These calculated values have been blurred a little, so none is exact.

If you need the migration energy for two-dimensional diffusion in the (0 0 1) plane for interstitial Ca (Caᵢ) diffusion in ordered zinc-blende In₀.₅Ga₀.₅As (P-4m2, No. 115, q=+2), approximate r²SCAN gives about 1.36 eV.
The approximate r2SCAN+rVV10 with HSE06 band edges value of the barrier height for electrons going from BP to IrSb₃ for the IrSb₃(110) (Im-3)/BP(110) (F-43m) heterojunction is about -1.17 eV.
Approximate r²SCAN predicts the 3D migration barrier for interstitial Sb (Sbᵢ) diffusion in fluorite-type calcium fluoride (Fm-3m, No. 225, q=-1) (remark: The lowest form's or the saddle's largest moves, in the smaller cell and then in HSE06, add up to over 0.8 Å, so HSE06's value is less sure) to be 0.06 eV.
Applied to In₀.₉₃₇₅Ga₀.₀₆₂₅As/AlAs₀.₆₂₅Sb₀.₃₇₅, (001) orientation, at the in-plane lattice constant of InP, approximate HSE06+SOC gives the barrier height for electrons going from In₀.₉₃₇₅Ga₀.₀₆₂₅As to AlAs₀.₆₂₅Sb₀.₃₇₅ as 0.8 eV.
Applied to Ti migration by the vacancy mechanism in Mo (Im-3m, bcc, on Mo's site, paired with a vacancy of Mo), approximate r²SCAN gives the activation energy for diffusion as about 4.23 eV.
The short answer is that the approximate HSE E_rel (As site, Al₀.₅Ga₀.₅As atomic layer 2, main interface site = 0) for phosphorus substituted for arsenic at the interface of Al₀.₅Ga₀.₅As grown on GaAs(001) (sheet concentration of 1.56×10¹⁴ atoms/cm²) is -0.02 eV.
The approximate r²SCAN result for the activation energy for diffusion of vacancy-mediated Al diffusion on the Pt sublattice in fcc platinum (Fm-3m, No. 225) is about 2.0 eV.
Q: What is the approximate r²SCAN 3D migration barrier for interstitial B (Bᵢ) diffusion in diamond-cubic germanium (Fd-3m, No. 227, q=+1)? A: about 0.8 eV.
Approximate r2SCAN with hybrid band edges puts the barrier height for holes going from 4H-SiC to La₀.₆Y₀.₄O₁.₅ for the a-La₀.₆Y₀.₄O₁.₅/4H-SiC interface (remark: a learned potential made the glass) at about 1.9 eV.
This section concerns the Na_Sr-Sc_Ti complex in tetragonal STO (remark: sensitive to the host's soft mode; the perfect host can distort, which the reference lacks; the host may rearrange around Na_Sr–Sc_Ti(0)), whose metastable trap level E_t − E_v (0/-1) in approximate HSE is 1.2 eV.
With exchange and correlation described by approximate r2SCAN (VASP, relaxed), the change in n-type Schottky barrier height for substitutional Ga on Ge site 3 of plane 5, with 1 Ge and 3 Si nearest neighbors, in sample 4 of an amorphous Ti₀.₅₀(Si,Ge)0.50 contact to Si₀.₅Ge₀.₅ is 0.76 eV.
The entry for the HfN(100) (Fm-3m)/Sr₄As₂O(001) (I4/mmm) interface (remark: this method failed a lab check: work of separation) records the approximate r2SCAN+rVV10 work of separation per unit area as about 0.4 J m-2.
For a system consisting of Ag migration by the interstitial mechanism in ZnO (P63mc, wurtzite, charge +1), the approximate r²SCAN migration barrier ΔE_m in all three dimensions (upper limit) is 0.88 eV.
The trap depth E_c − E_t (+1/0) for Zn on Ga's site next to Zn on Ga's site in InGaZnO4 (P2/m, an ordered alloy), according to approximate HSE, is about 2.61 eV.
